Estimated by a model fitted to DFT

Q: What does surrogate HSE06 give for Mn on Si's site next to a vacancy of N in beta-Si3N4 (P63/m)?
A: The binding energy (positive if they attract) (between neutral defects) is 3.21 eV.

Q: What does ML-estimated HSE06 give for Li at the Hf position paired with the Hf self-interstitial (Li_Hf–Hfᵢ) in polar orthorhombic hafnium oxide (Pca2₁)?
A: The binding energy (positive if they attract) (Li_Hf(-3) + Hf_i(+3) → Li_Hf–Hf_i(0)) is 3.33 eV.

Q: What does ML-estimated HSE06 give for Ga at the B position paired with La at the B position (Ga_B–La_B) in h-boron nitride (P6₃/mmc)?
A: The binding energy (positive if they attract) (Ga_B(0) + La_B(0) → Ga_B–La_B(0)) is 0.27 eV.

Task: estimate the ML-estimated HSE06 result for Cl in an interstitial position paired with H in an interstitial position (Clᵢ–Hᵢ) in diamond cubic silicon.
Answer: binding energy (positive if they attract) (Fermi level at the valence band's top) 0.13 eV

Task: estimate the ML-estimated HSE06 result for Ta at the Sn position paired with the O self-interstitial (Ta_Sn–Oᵢ) in rutile tin dioxide (P4₂/mnm).
Answer: binding energy (positive if they attract) (Fermi level at the valence band's top) -0.49 eV

Q: What does ML-estimated HSE06 give for Al at the Ga position paired with Nb at the Ga position (Al_Ga–Nb_Ga) in zinc-blende gallium arsenide?
A: The binding energy (positive if they attract) (Fermi level at mid-gap) is 0 eV.

Task: estimate the ML-estimated HSE06 result for Be at the Al position paired with Na in an interstitial position (Be_Al–Naᵢ) in alpha-alumina.
Answer: binding energy (positive if they attract) (Fermi level at mid-gap) 1.01 eV

Task: estimate the surrogate HSE06 result for B at the C position paired with N in an interstitial position (B_C–Nᵢ) in 4H-silicon carbide.
Answer: binding energy (positive if they attract) (B_C(-1) + N_i(-1) → B_C–N_i(-2)) -0.34 eV

Task: estimate the estimated HSE06 result for Cu at the Ga position paired with Ge at the Ga position (Cu_Ga–Ge_Ga) in wurtzite gallium nitride.
Answer: binding energy (positive if they attract) (Cu_Ga(-1) + Ge_Ga(+1) → Cu_Ga–Ge_Ga(0)) 0.56 eV

Q: What does surrogate HSE06 give for S on As's site next to Si on As's site in zinc-blende AlAs (F-43m)?
A: The binding energy (positive if they attract) (between neutral defects) is 2.48 eV.

Task: estimate the ML-predicted HSE06 result for Cu at the Zr position paired with F in an interstitial position (Cu_Zr–Fᵢ) in monoclinic zirconia (P2₁/c).
Answer: binding energy (positive if they attract) (Cu_Zr(-3) + F_i(-1) → Cu_Zr–F_i(-4)) -0.06 eV

Task: estimate the ML-predicted HSE06 result for Al at the Ga position paired with Mo at the Ga position (Al_Ga–Mo_Ga) in β-gallium oxide.
Answer: binding energy (positive if they attract) (Al_Ga(0) + Mo_Ga(0) → Al_Ga–Mo_Ga(0)) -0.01 eV

Task: estimate the ML-estimated HSE06 result for F at the O position paired with Ti at the La position (F_O–Ti_La) in hexagonal lanthanum oxide.
Answer: binding energy (positive if they attract) (F_O(-1) + Ti_La(-1) → F_O–Ti_La(-2)) 0.31 eV

Q: What does estimated HSE06 give for Cr in an interstitial position paired with the N self-interstitial (Crᵢ–Nᵢ) in w-aluminum nitride?
A: The binding energy (positive if they attract) (Fermi level at the conduction band's bottom) is 1.18 eV.

Task: estimate the ML-estimated HSE06 result for F on C's site next to interstitial H in C (Fd-3m).
Answer: binding energy (positive if they attract) (F_C(-1) + H_i(-1) → F_C–H_i(-2)) 3.19 eV

Q: What does surrogate HSE06 give for Sb on B's site next to interstitial F in cubic BAs (F-43m)?
A: The binding energy (positive if they attract) (Fermi level at the conduction band's bottom) is 0.49 eV.

Task: estimate the ML-estimated HSE06 result for Al at the Ti position paired with Sn at the Ti position (Al_Ti–Sn_Ti) in anatase titanium dioxide.
Answer: binding energy (positive if they attract) (Al_Ti(-1) + Sn_Ti(0) → Al_Ti–Sn_Ti(-1)) 0.04 eV

Task: estimate the ML-predicted HSE06 result for Se at the O position paired with an O vacancy defect (Se_O–Vac_O) in alpha-beryllium oxide.
Answer: binding energy (positive if they attract) (Fermi level at the valence band's top) -1.45 eV

Task: estimate the surrogate HSE06 result for Zr on Ga's site next to interstitial O in InGaZnO4 (P2/m) (an ordered alloy).
Answer: binding energy (positive if they attract) (Zr_Ga(+1) + O_i(0) → Zr_Ga–O_i(+1)) 0.31 eV